The neutral Bi vacancy in Ga7Bi7WO24 (#56) (at the Bi-rich extreme) was studied in ML-DFT (r2SCAN), where its Δμ_tot equals 1.03 μB.
A neutral Ge vacancy in LaGeAl2 (Cmcm) (Ge-rich) was studied in ML-DFT (r2SCAN), where its Δμ_tot equals 0.00 μB.
Within ML-r2SCAN+rVV10, the neutral Rb vacancy in Rb4SnO4 (#14) (at the Rb-rich extreme) is found to have a Δμ_tot of 1.04 μB.
The neutral Mo vacancy in GaMo2 (#227) (at the Mo-rich extreme) was studied in ML-DFT (r2SCAN), where its Δμ_tot equals -0.01 μB.
The neutral O vacancy in Lu2Mg3O6 (#12) (at the O-rich extreme) was studied in ML-r2SCAN+rVV10, where its Δμ_tot equals 0.00 μB.
Within ML-DFT (r2SCAN), the neutral Mg vacancy in Mg3Ta2O8 (#64) (at the Mg-rich extreme) is found to have a Δμ_tot of 0.04 μB.
The neutral Co vacancy in Ba2V9Cr9Co2S12 (#5) (at the Co-rich extreme) was studied in ML-DFT (r2SCAN), where its Δμ_tot equals 1.04 μB.
Within ML-DFT (r2SCAN), a neutral Ga vacancy in Be2Pt4GaSi3 (P-4m2) (Ga-rich) is found to have a Δμ_tot of 0.00 μB.
Within ML-r2SCAN+U, the neutral Fe vacancy in Fe2UO6 (#136) (at the Fe-rich extreme) is found to have a Δμ_tot of 3.32 μB.
Within ML-r2SCAN+U, the neutral Ni vacancy in nickel manganite (#141) (at the Ni-rich extreme) is found to have a Δμ_tot of 2.60 μB.
Within ML-r2SCAN+rVV10, a neutral Ag vacancy in Ag10Hg3Cl16 (I4/m) (Ag-rich) is found to have a Δμ_tot of 0.57 μB.
Within ML-DFT (r2SCAN), the neutral N vacancy in Hf3ScN4 (#221) (at the N-rich extreme) is found to have a Δμ_tot of 0.00 μB.
Within ML-DFT (r2SCAN), the neutral Se vacancy in La2Se3O12 (#113) (at the Se-rich extreme) is found to have a Δμ_tot of 0.03 μB.
The neutral Pt vacancy in Sc4Fe6Pd2Pt3 (#71) (at the Pt-rich extreme) was studied in ML-DFT (r2SCAN), where its Δμ_tot equals -0.14 μB.
Within ML-DFT (r2SCAN), a neutral Sc vacancy in Sc3AlCu3Sn2 (P-1) (Sc-rich) is found to have a Δμ_tot of 0.00 μB.
Within ML-r2SCAN+rVV10, the neutral Sb vacancy in B4SbAs3 (#215) (at the Sb-rich extreme) is found to have a Δμ_tot of 0.98 μB.